ML estimates for real and hypothetical materials (not simulated directly).

We ran ML-r²SCAN+rVV10 with HSE06 band edges on the Fe(100)/single-layer GaS junction (remark: this method failed a lab check) and found that its n-type Schottky barrier is 0.83 eV. We ran ML-r²SCAN+rVV10 with HSE06 band edges on monolayer GeS on Pd(100) (remark: this method failed a lab check) and found that its n-type Schottky barrier is 0.99 eV. We ran ML-r²SCAN+rVV10 with HSE06 band edges on the VSe2/single-layer MoSSe (Se side down) junction (remark: this method failed a lab check) and found that its n-type Schottky barrier is 1.45 eV. We ran ML-r²SCAN+rVV10 with HSE06 band edges on the ZrSiS/single-layer MoSi2N4 junction (remark: this method failed a lab check) and found that its n-type Schottky barrier is 1.26 eV. When monolayer Bi2Te3 on Ag(100) is calculated with ML-r²SCAN+rVV10 with HSE06 band edges (remark: this method failed a lab check), the n-type Schottky barrier is -0.81 eV. We ran ML-r²SCAN+rVV10 with HSE06 band edges on monolayer α-In2Se3 (octahedral In down) on NiSi2(111) (remark: this method failed a lab check) and found that its n-type Schottky barrier is -0.44 eV. We ran ML-r²SCAN+rVV10 with HSE06 band edges on the HfTe2/single-layer WSSe (Se side down) junction (remark: this method failed a lab check) and found that its n-type Schottky barrier is 1.53 eV. We ran ML-r²SCAN+rVV10 with HSE06 band edges on monolayer GaS on Ir(100) (remark: this method failed a lab check) and found that its n-type Schottky barrier is 1.04 eV. We ran ML-r²SCAN+rVV10 with HSE06 band edges on the Ta(100)/single-layer GaS junction (remark: this method failed a lab check) and found that its n-type Schottky barrier is 1.75 eV. When the Zn(0001)/single-layer WSSe (S side down) junction is calculated with ML-r²SCAN+rVV10 with HSE06 band edges (remark: this method failed a lab check), the n-type Schottky barrier is 0.37 eV. When the Ru(0001)/single-layer GeS junction is calculated with ML-r²SCAN+rVV10 with HSE06 band edges (remark: this method failed a lab check), the n-type Schottky barrier is 0.87 eV. When monolayer GaSe on NbSe2 is calculated with ML-r²SCAN+rVV10 with HSE06 band edges (remark: this method failed a lab check), the n-type Schottky barrier is 2.16 eV. When the VN(100)/single-layer ZrNCl junction is calculated with ML-r²SCAN+rVV10 with HSE06 band edges (remark: this method failed a lab check), the n-type Schottky barrier is 0.09 eV. We ran ML-r²SCAN+rVV10 with HSE06 band edges on the AuAl2(111)/single-layer ZrS2 junction (remark: this method failed a lab check) and found that its n-type Schottky barrier is 0.36 eV. When the TaS2/single-layer SnO junction is calculated with ML-r²SCAN+rVV10 with HSE06 band edges (remark: this method failed a lab check), the n-type Schottky barrier is 3.28 eV. We ran ML-r²SCAN+rVV10 with HSE06 band edges on the TiN(100)/single-layer α-In2Se3 (tetrahedral In down) junction (remark: this method failed a lab check) and found that its n-type Schottky barrier is -0.11 eV.